Task: estimate the ML-r2SCAN+rVV10 with HSE06 band edges result for the MgSe2(110)/InGaAs2(100) [zincblende (110)] heterojunction.
Answer: valence offset (film less substrate) -0.93 eV

Task: estimate the ML-r²SCAN result for monoclinic Cu2ZrSe3 in C2/m.
Answer: shear modulus 24.0 GPa

Q: What does ML-HSE06 + spin-orbit coupling give for the In0.25Al0.75As0.3125P0.6875–In0.4375Al0.375Ga0.1875P heterointerface on a (001) GaAs substrate (remark: this method failed a lab check)?
A: The electron barrier from the first layer into the second is 0.13 eV.

Q: What does ML-r2SCAN+rVV10 give for indium fluoride (0001) deposited on VFeSb(110), lattice match 2 (remark: this method failed a lab check)?
A: The work of separation is 1.73 J/m².